Estimated by a model fitted to DFT

With ML-HSE06, we obtain for a Li_i interstitial beside interstitial Cr in monoclinic HfO2 a fixed-charge binding energy (q = +3) of -0.22 eV.
Calculations on the 1NN complex of the Ti-on-Si substitution with Cu substituting for Si in 4H-SiC with estimated HSE06 (remark: shallow levels aren't counted) yield a transition level for -1/-2 relative to the VBM of 1.41 eV.
Calculations on Na at an interstitial site immediately neighbouring a single F atom replacing O in α-quartz SiO2 with estimated HSE06 yield a complex binding energy for total charge -2 of 0.1 eV.
With estimated HSE06, we obtain for substitutional Nb on the Al site and Si at a site normally held by Al side by side in α-Al2O3 (space group R-3c) a binding energy of the neutral pair of 1.48 eV.